Read every value below as a machine-learned estimate of what the stated method would give, not as a calculation or measurement. Some random noise has been added.

Q: What is the surrogate r2SCAN relaxed work of separation (impurity left on the energetically preferred surface) for the Al3Sc(111)-on-TiSi2(111) (C54 structure) interface carrying an amount of Cr equivalent to 0.40 ML (remark: not checked against measurements)? A: about 2.73 J/m2.
The entry for Pt(111) deposited over B at 4.1 atoms per nm² on LiCl(110) (rock salt structure) (remark: this method failed a lab check: a work of adhesion's change between two substrates) records the surrogate r2SCAN+rVV10 relaxed separation energy per unit area as 0.7 J/m².
Here the interfacial work of separation (both surfaces relaxed, impurity retained by the one that binds it more strongly) for a layer of CoAl(110) on a substrate of Co-ended CoSi(111) (FeSi structure) with 6.0 F atoms per square nanometre sandwiched between them (remark: not checked against measurements) is given by surrogate r2SCAN as 0.9 J/m2.
In the surrogate r2SCAN description of Al(001) in contact with MgB2(10-11) (aluminium diboride structure) across an interface containing an amount of O equivalent to 0.62 ML (remark: not checked against measurements), the relaxed film-substrate work of separation is about 1.4 J/m2.
Surrogate r2SCAN | an overlayer of Ru(0001) on Si-ended La2SiO5(010) (X1 oxyorthosilicate structure) with an amount of Cl equivalent to 1/2 ML at the buried interface (remark: not checked against measurements) | relaxed adhesion energy (work per area to split the interface, minimized over which surface keeps the impurity) | about 0.32 J/m²
Surrogate r2SCAN+rVV10 relaxed work of separation (cost per unit area of detaching the film, with the impurity on the more favourable face) for the CoAl(110)/Ta-ended TaN(10-11) (tungsten carbide structure) junction incorporating an amount of B equivalent to 1/3 ML (remark: this method has passed no lab check, and failed one on pairs that react): about 4.8 J/m2.
Method: surrogate r2SCAN+rVV10; property: relaxed separation work; structure: Cu(111) on anti-anatase-type Mo2N(001) with a sheet density of 1.1e15 F atoms per cm² where the two meet (remark: this method has passed no lab check, and failed one on pairs that react); value: 1.3 J/m2.
In the case of the Pt(001)/antifluorite-type Li2O(110) interface after the addition of a sheet density of 1.2e15 O atoms per cm² (remark: not checked against measurements), the relaxed work of separation (impurity left on the energetically preferred surface) from surrogate r2SCAN is 1.0 J/m2.
The surrogate r2SCAN work of separation for ZrC(001) (rock salt structure) covered first with 1.25 ML of Cl and then with In(101) (remark: not checked against measurements) is about 0.7 J/m².
Result for TaSi2(11-21) (C40 structure) coated with In(101), with 6.9 atoms/nm² of H at the boundary (remark: this method has passed no lab check, and failed one on pairs that react), surrogate r2SCAN+rVV10 level, work of separation (relaxed separated slabs minus the joined interface, per unit area, with the impurity on its preferred side): 1.4 J/m2.
Property: interfacial work of separation; system: Tl(0001) in contact with LiTaO3(10-10) (lithium niobate structure) across an interface containing 2.8e14 Cl atoms per square centimetre (remark: this method failed a lab check: a work of adhesion's change between two substrates); surrogate r2SCAN+rVV10 value: about 0.5 J/m².
Applied to a film of Cr(110) on Pb-ended tetragonal perovskite-type PbTiO3(100) with S at an areal density of 6.1 nm^-2 at the interface (remark: not checked against measurements), surrogate r2SCAN gives the work of separation after relaxation as 0.3 J/m2.
Using surrogate r2SCAN, we find that the relaxed work of separation (impurity left on the energetically preferred surface) for Cu(001)/CaF2(111) (fluorite structure) with H impurities at 6.6e14 cm⁻² between film and substrate (remark: not checked against measurements) is about 0.3 J/m2.
Note that the surrogate r2SCAN+rVV10 interfacial work of separation for the CuAu(101)/Ru-ended RuSi(111) (caesium chloride structure) interface with Si at 0.25 monolayer coverage (remark: this method has passed no lab check, and failed one on pairs that react) is 2.6 J/m².
At the surrogate r2SCAN+rVV10 level, the work of separation after relaxation for the CoAl(110)/WSi-ended W5Si3(110) (W5Si3 structure) boundary decorated with 0.50 ML of B (remark: this method has passed no lab check, and failed one on pairs that react) is about 4.0 J/m².
The surrogate r2SCAN functional places the work of separation for W(110) in contact with rock salt-type HfC(001) across an interface containing S at a dose of 1.4e15 cm^-2 (remark: not checked against measurements) at 1.0 J/m².
At the surrogate r2SCAN+rVV10 level, the separation energy per unit area (after relaxation, impurity kept on the side that minimizes the energy) for the Ta(110)/AlF3(11-20) (rhombohedral trifluoride structure) stack with F at 10.1 atoms per nm² between the layers (remark: this method failed a lab check: a work of adhesion's change between two substrates) is about 0.7 J/m2.
